Predictions of a model fitted to DFT for possibly hypothetical materials:

According to ML-HSE, rhombohedral Li2BiNi3O8 (space group R-3) has a high-frequency dielectric constant ε∞ of 5.63.
According to ML-r²SCAN+rVV10 with HSE06 band edges, Ti (0001)/ScN (100) (remark: this method failed a lab check) has a φBn of -0.11 eV.
At the ML-r²SCAN+rVV10 level, amorphous Sn47Se21Te20S12 (remark: a learned potential made the glass) shows a formation energy per atom (E_form) of -0.20 eV/atom.
At the ML-r²SCAN level, an isolated P impurity in tetragonal Al (space group I4/mmm) shows an enthalpy of dissolution of the solute from its elemental form of 0.60 eV.
According to ML-r²SCAN+rVV10, Ir(111) on WSi2(101) (molybdenum disilicide structure) (remark: this method failed a lab check) has an interfacial work of separation of 4.60 J m-2.
According to ML-r²SCAN, SrCa3Pu2N6 (space group C2/m) has an unscreened plasma frequency of 0.41 eV.
At the ML-r²SCAN+rVV10 with HSE06 band edges level, the interface between AgMg (110) and GeO2 (101) (rutile type) shows a φBn of 0.41 eV.
According to ML-r²SCAN+rVV10 with HSE06 band edges, W(110) on MgF2(100) (rutile structure) has a φBn of 2.86 eV.
According to ML-r²SCAN+rVV10, the neutral Sr vacancy in monoclinic SrAs3 (space group C2/m) (Sr-rich chemical potentials) has an E_form of 3.91 eV.
According to ML-r²SCAN, Ba2PdAs (space group P21/m) has a predicted band gap Eg of 0.00 eV.
According to ML-r²SCAN, FePt/SiO2 (remark: a learned potential made the glass) has an unrelaxed interfacial separation energy per unit area of 0.75 J m-2.
At the ML-r²SCAN+rVV10 level, amorphous Y39B33H28 at 2.081 g/cm³ (remark: a learned potential made the glass) shows an E-modulus of 87 GPa.
According to ML-r²SCAN, a tetragonal CaMgC(001) slab (space group P4/nmm) has a specific surface energy of 0.50 J m-2.
According to ML-r²SCAN, Nb2S3 glass (density 2.449 g/cm³) (remark: a learned potential made the glass) has a static relative permittivity of 19.2.
According to ML-HSE06 + spin-orbit coupling, the AlGaAs (43.75% Al)/Al0.5625Ga0.4375As0.75P0.25 heterojunction (substrate: InP(001)) (remark: this method failed a lab check) has a CBO (Al0.5625Ga0.4375As0.75P0.25 − Al0.4375Ga0.5625As) of -0.05 eV.
At the ML-r²SCAN+rVV10 with HSE06 band edges level, Pm-3m KMgF3(100) on P21 Te2O5(001) shows a VBO (KMgF3 − Te2O5) of -1.17 eV.
At the ML-r²SCAN level, an isolated Mn impurity in hexagonal Ag (space group P63/mmc) shows an enthalpy of dissolution of the solute from its elemental form of 0.23 eV.
At the ML-r²SCAN+rVV10 with HSE06 band edges level, the KErTe2 (10-14)/trigonal SiO2 (01-11) heterojunction, fit 2 (remark: 4f levels left out) shows a VBO (KErTe2 − SiO2) of 4.17 eV.
According to ML-r²SCAN+U+rVV10, cubic Cs2KMoBr6 (space group Fm-3m) has an effective mass of a hole (m*h) of 2.97 m0.
According to ML-r²SCAN+rVV10, the interface between CuZn (110) and TiO2-ended cubic perovskite-type BaTiO3 (001) (remark: this method failed a lab check) has an interfacial work of separation of 1.09 J m-2.
At the ML-HSE06 + spin-orbit coupling level, the Zn0.625Cd0.375S0.125Se0.875/ZnSe heterojunction (substrate: GaSb(001)) (remark: this method failed a lab check) shows a CBO (ZnSe − Zn0.625Cd0.375S0.125Se0.875) of 0.21 eV.
At the ML-r²SCAN level, the (-411) surface of ZnHf2Ti3Ta2O16 (space group P-1) shows a specific surface energy of 1.13 J m-2.
According to ML-r²SCAN+rVV10, monoclinic AlCrO4F (space group C2/c) (remark: without LO-TO splitting) has a highest-frequency Γ mode without LO–TO splitting of 1053 cm⁻¹.
According to ML-r²SCAN+U, orthorhombic MnFeSc2O5 (space group Pna21) has a bulk modulus B of 162 GPa.
At the ML-r²SCAN level, trigonal Ti5Mn7Cu27Au15 (space group P-3m1) shows a bulk modulus B of 144 GPa.
According to ML-r²SCAN+rVV10, orthorhombic BSF (space group Amm2) has a ΔHf of -1.54 eV/atom.
At the ML-HSE level, BaAg2SiSe4 (space group I222) shows a predicted band gap Eg of 1.16 eV.
According to ML-HSE06 + spin-orbit coupling, the AlGaAs (81.25% Al)/GaP heterojunction (substrate: InP(001)) (remark: this method failed a lab check) has a VBO (Al0.8125Ga0.1875As − GaP) of -0.24 eV.
According to ML-r²SCAN, rhombohedral Rb5IF4 (space group R-3m) has an effective mass of a hole (m*h) of 2.96 m0.
According to ML-r²SCAN, a monoclinic YCu2Te3(20-1) slab (space group C2/m) has an OH adsorption energy (r2SCAN) of -0.30 eV.
At the ML-r²SCAN level, rhombohedral Ni4CuBe8 (space group R-3m) shows a shear modulus G of 97 GPa.
According to ML-r²SCAN+rVV10, the interface between Ni (001) and litharge-type SnO (001) (remark: this method failed a lab check) has an interfacial work of separation of 1.93 J m-2.